Ti3SnO8 (space group P2/m), temperature: 300 | ML-r2SCAN | mean lattice thermal conductivity with one isotope of each element at 300 K by the Boltzmann equation in r2SCAN 6.3 W/(m K)
MgCr2Ge4O12 (space group C2), at 300 K | ML-r2SCAN | isotopically pure lattice thermal conductivity 4.9 W/(m K)
KAs₂ (potassium arsenide) (space group #98) | ML-r²SCAN+rVV10 | mean lattice thermal conductivity with one isotope of each element at 300 K by the Boltzmann equation in r2SCAN 0.91 W/(m K)
AcAsS (space group #62), temperature: 300 | ML-r2SCAN | mean lattice thermal conductivity with one isotope of each element at 300 K by the Boltzmann equation in r2SCAN 4.3 W/(m K)
As₃Mg₂O₁₁Rh (space group #12), at 300 K | ML-r2SCAN | isotopically pure lattice thermal conductivity 7.8 W/(m K)
SrMgZnAs₂ (strontium magnesium zinc arsenide) (space group #156) | ML-r2SCAN | mean lattice thermal conductivity with one isotope of each element at 300 K by the Boltzmann equation in r2SCAN 4.0 W/(m K)
BrClIOTa (space group #12), at 300 K | ML-r²SCAN+rVV10 | isotopically pure lattice thermal conductivity 3.8 W/(m K)
Cd10Si9Ge6O40 (space group P21), at 300 K | ML-r2SCAN | isotopically pure lattice thermal conductivity 1.67 W/(m K)
Bi₃AlO₆ (bismuth aluminum oxide) (space group #15), at 300 K | ML-r2SCAN | isotopically pure lattice thermal conductivity 1.31 W/(m K)
CsPrCdTe₃ (cesium praseodymium cadmium telluride) (space group #63) | ML-r²SCAN+rVV10 | mean lattice thermal conductivity with one isotope of each element at 300 K by the Boltzmann equation in r2SCAN 0.89 W/(m K)
C₆FeKLaN₆ (space group #14), temperature: 300 | ML-r2SCAN | mean lattice thermal conductivity with one isotope of each element at 300 K by the Boltzmann equation in r2SCAN 0.99 W/(m K)
Ba3Lu2H2O5 (space group I4/mmm), at 300 K | ML-r2SCAN | isotopically pure lattice thermal conductivity 3.6 W/(m K)
CaP₃ (calcium phosphide) (space group #12) | ML-r²SCAN+rVV10 | mean lattice thermal conductivity with one isotope of each element at 300 K by the Boltzmann equation in r2SCAN 3.9 W/(m K)
K₂SmReN₄ (potassium samarium rhenium nitride) (space group #11) | ML-r2SCAN | mean lattice thermal conductivity with one isotope of each element at 300 K by the Boltzmann equation in r2SCAN 2.28 W/(m K)
CeO₂TeY (space group #107), temperature: 300 | ML-r²SCAN+D4 | mean lattice thermal conductivity with one isotope of each element at 300 K by the Boltzmann equation in r2SCAN 4.2 W/(m K)
Ac₆Ba₄N₂₆Os₂Pa₃Pu₃ (space group #20), at 300 K | ML-r2SCAN | isotopically pure lattice thermal conductivity 2.51 W/(m K)
Ca₁₄ZnMnO₁₆ (calcium zinc manganese oxide) (space group #47), at 300 K | ML-r²SCAN+U | isotopically pure lattice thermal conductivity 7.5 W/(m K)
TlTiS4 (space group P21/c), at 300 K | ML-r²SCAN+rVV10 | isotopically pure lattice thermal conductivity 0.78 W/(m K)
RbMgMoF₆ (rubidium magnesium molybdenum fluoride) (space group #74), at 300 K | ML-r²SCAN+U+rVV10 | isotopically pure lattice thermal conductivity 1.24 W/(m K)
O₁₁Rb₂Sb₄ (space group #12) | ML-r2SCAN | mean lattice thermal conductivity with one isotope of each element at 300 K by the Boltzmann equation in r2SCAN 1.75 W/(m K)
Sc₃GaO₆ (scandium gallium oxide) (space group #36) | ML-r2SCAN | mean lattice thermal conductivity with one isotope of each element at 300 K by the Boltzmann equation in r2SCAN 4.5 W/(m K)
lapieite (CuNiS₃Sb) | ML-r²SCAN+D4 | mean lattice thermal conductivity with one isotope of each element at 300 K by the Boltzmann equation in r2SCAN 2.97 W/(m K)
CsLuMnO₃ (cesium lutetium manganese oxide) (space group #63), at 300 K | ML-r2SCAN | isotopically pure lattice thermal conductivity 3.6 W/(m K)
ScHfNbO₆ (scandium hafnium niobium oxide) (space group #102), at 300 K | ML-r2SCAN | isotopically pure lattice thermal conductivity 7.2 W/(m K)
Al₄Ga₂Te₁₅ (aluminum gallium telluride) (space group #58) | ML-r²SCAN+rVV10 | mean lattice thermal conductivity with one isotope of each element at 300 K by the Boltzmann equation in r2SCAN 1.65 W/(m K)
Ca14Ti13H2O39 (space group Pm), at 300 K | ML-r²SCAN+U | isotopically pure lattice thermal conductivity 2.89 W/(m K)
Ca₃Mg₇Mn₃S₁₄Zn (space group #99), at 300 K | ML-r²SCAN+rVV10 | isotopically pure lattice thermal conductivity 3.7 W/(m K)
Co₃Ge₄Na₃O₁₄ (space group #8), at 300 K | ML-r2SCAN | isotopically pure lattice thermal conductivity 8.1 W/(m K)
Pt₄La₄O₁₁ (platinum lanthanum oxide) (space group #2) | ML-r2SCAN | mean lattice thermal conductivity with one isotope of each element at 300 K by the Boltzmann equation in r2SCAN 4.8 W/(m K)
CuCrTiS4 (space group P2), at 300 K | ML-r²SCAN+rVV10 | isotopically pure lattice thermal conductivity 4.2 W/(m K)
La₂ScN₃ (lanthanum scandium nitride) (space group #15) | ML-r²SCAN+rVV10 | mean lattice thermal conductivity with one isotope of each element at 300 K by the Boltzmann equation in r2SCAN 3.19 W/(m K)
MnMgF₆ (manganese magnesium fluoride) (space group #148), at 300 K | ML-r²SCAN+U | isotopically pure lattice thermal conductivity 8.5 W/(m K)